Surrogate-model predictions

With estimated r²SCAN+rVV10, we obtain for a film of titanium (0001) on InGaSb$_2$ (100) [zincblende (110)] (remark: this method failed a lab check: work of separation) a work of separation of 2.41 J/m².
Calculations on a film of Ba$_3$SnO (100) on Y$_3$TaO$_7$ (010) with estimated r²SCAN+rVV10 (remark: this method failed a lab check: work of separation) yield a work of separation of 1.36 J/m².